All results below come from a machine-learned surrogate that estimates what the named method would give; none is a calculation or measurement. Some random noise has been added.

For Sb substituting for Ge located at the Ge(001)/HfSi2 (C49) boundary (remark: an idealized interface), the ML-estimated r2SCAN energy of segregation (dopant at the optimal interface site minus dopant in the semiconductor) is -1.37 eV.
The ML-estimated HSE06 data give the pair stabilization energy (energy saved by combining two neutral defects into a neutral complex) for CaF2 with Ru occupying one Ca site sitting right next to an extra Ti atom between lattice sites as about 4.5 eV.
In the case of an overlayer of Sn(100) on LiTaO3(10-10) (lithium niobate structure) with O impurities at 5.7e14 cm⁻² at the buried interface (remark: this method failed a lab check: a work of adhesion's change between two substrates), the relaxed work of separation from ML-estimated r2SCAN+rVV10 is about 0.8 J/m2.
In ML-estimated r2SCAN, the interface segregation energy associated with a single Pt interstitial in the interfacial region of Ti3Pd5/Si(110) (remark: an idealized interface) is -2.1 eV.
For the energy of segregation (dopant at the optimal interface site minus dopant in the semiconductor) of B occupying one Si site at the Si(001) face beneath a layer of Ti3Cu4 (relaxed from COD 1525233) (remark: an idealized interface), ML-estimated r2SCAN yields -1.01 eV.
Q: What is the ML-estimated HSE06 binding energy for Ca substituting for Si in the first coordination shell of a vacancy on the Si sublattice in SiC (P63mc) (remark: all defects neutral)? A: about 3.0 eV.
The binding energy (neutral pair relative to its separate neutral parts, positive if bound) that ML-estimated HSE06 assigns to a vacancy left by a missing Zn atom and Bi on the Te sublattice side by side in zinc-blende ZnTe is about 0.5 eV.
Note that the ML-estimated r2SCAN work of separation (relaxed, with the impurity staying on whichever surface gives the lower energy) for the Pt(001)-on-La2SiO5(100) (X1 oxyorthosilicate structure) interface carrying 2.9e14 F atoms per square centimetre (remark: not checked against measurements) is 0.8 J/m².
If you need the relaxed adhesion energy (work per area to split the interface, minimized over which surface keeps the impurity) for the Pt(001)/LiTaO3(10-10) (lithium niobate structure) interface after the addition of Mg impurities at 1.1e15 cm⁻² (remark: not checked against measurements), ML-estimated r2SCAN gives about 1.0 J/m².
What does ML-estimated r2SCAN give for the energy of segregation (dopant at the optimal interface site minus dopant in the semiconductor) of the Pd interstitial at the interface between SrGe (relaxed from COD 2311053) and Si(110) (remark: an idealized interface)? about -1.3 eV.
